Q: What does ML-r2SCAN shifted to the HSE06 gap give for LaBiSbO6 [P-1]?
A: The Abbe number (νd) is 12.

Task: estimate the ML-r2SCAN shifted to the HSE06 gap result for RaSeTeO6 [P312].
Answer: Abbe number (νd) 22

Q: What does ML-r2SCAN+U shifted to the HSE06 gap give for NiAl2HfO6 [R3]?
A: The Abbe number (νd) is 53.

Q: What does ML-r2SCAN shifted to the HSE06 gap give for Rb2NaAg3(CN)6 [P-31m]?
A: The Abbe number (νd) is 19.

Q: What does ML-r2SCAN shifted to the HSE06 gap give for Ba4Al6O12Se [I-43m]?
A: The Abbe number (νd) is 29.

Q: What does ML-r2SCAN shifted to the HSE06 gap give for FrNH2 [Pbam]?
A: The Abbe number (νd) is 22.

Task: estimate the ML-r2SCAN+rVV10 shifted to the HSE06 gap result for C24H18N4O6CrSe2 [P-1].
Answer: Abbe number (νd) 10

Q: What does ML-r2SCAN shifted to the HSE06 gap+SOC give for Cs6H3Br2Cl [C2/m]?
A: The Abbe number (νd) is 25.

Task: estimate the ML-r2SCAN+rVV10 shifted to the HSE06 gap result for H15I2BrN6 [P3m1].
Answer: Abbe number (νd) 30

Q: What does ML-r2SCAN shifted to the HSE06 gap+SOC give for YGa(ReO3)3 [P2_12_12_1]?
A: The Abbe number (νd) is 8.

Q: What does ML-r2SCAN shifted to the HSE06 gap give for ZnGaH5 [C222_1]?
A: The Abbe number (νd) is 24.

Task: estimate the ML-r2SCAN shifted to the HSE06 gap result for CoGaO3 [R-3].
Answer: Abbe number (νd) 22

Task: estimate the ML-r2SCAN shifted to the HSE06 gap+SOC result for Cs3Bi15As2Se5O44 [R-3m].
Answer: Abbe number (νd) 19

Q: What does ML-r2SCAN shifted to the HSE06 gap give for Cu2CaWO6 [P2_1/c]?
A: The Abbe number (νd) is 13.

Q: What does ML-r2SCAN shifted to the HSE06 gap give for Rb2NaNbO4 [R3m]?
A: The Abbe number (νd) is 40.

Q: What does ML-r2SCAN+rVV10 shifted to the HSE06 gap give for RbKTl2I4 [P2/m]?
A: The Abbe number (νd) is 16.

Task: estimate the ML-r2SCAN shifted to the HSE06 gap result for KH12C8N7O [P-1].
Answer: Abbe number (νd) 34

Task: estimate the ML-r2SCAN shifted to the HSE06 gap result for CaAsNO6 [C2/c].
Answer: Abbe number (νd) 42

Q: What does ML-r2SCAN+rVV10 shifted to the HSE06 gap give for (NH4)2Cu3(SbO3F)4 [P2_1/c]?
A: The Abbe number (νd) is 35.

Task: estimate the ML-r2SCAN shifted to the HSE06 gap result for Fr3Rb6CoH23Rh4 [P6_3/mmc].
Answer: Abbe number (νd) 19

Task: estimate the ML-r2SCAN+rVV10 shifted to the HSE06 gap result for C9H14SNO [Cc].
Answer: Abbe number (νd) 25

Q: What does ML-r2SCAN+rVV10 shifted to the HSE06 gap give for C15H18ClF2AsO [P-1]?
A: The Abbe number (νd) is 28.

Task: estimate the ML-r2SCAN shifted to the HSE06 gap result for CrAsO3 [I4_1/acd].
Answer: Abbe number (νd) 18

Q: What does ML-r2SCAN shifted to the HSE06 gap give for K3MoO3F3 [R3]?
A: The Abbe number (νd) is 37.

Task: estimate the ML-r2SCAN shifted to the HSE06 gap result for He3Ga2Si4O11 [C2].
Answer: Abbe number (νd) 76

Q: What does ML-r2SCAN+rVV10 shifted to the HSE06 gap give for C14H10Ge4 [P-1]?
A: The Abbe number (νd) is 19.

Task: estimate the ML-r2SCAN+rVV10 shifted to the HSE06 gap result for NaRb2LiO2 [Pnnm].
Answer: Abbe number (νd) 21

Task: estimate the ML-r2SCAN+rVV10 shifted to the HSE06 gap result for C11H16Rh2Po2S [P-1].
Answer: Abbe number (νd) 8

Task: estimate the ML-r2SCAN shifted to the HSE06 gap result for BaMg(SeO4)2 [C2/m].
Answer: Abbe number (νd) 56

Task: estimate the ML-r2SCAN shifted to the HSE06 gap result for ZrSr(PO4)2 [C2/m].
Answer: Abbe number (νd) 54

Q: What does ML-r2SCAN+rVV10 shifted to the HSE06 gap give for S26H30O19 [C2]?
A: The Abbe number (νd) is 19.

Task: estimate the ML-r2SCAN shifted to the HSE06 gap result for NaHg2AlF8 [Cmmm].
Answer: Abbe number (νd) 45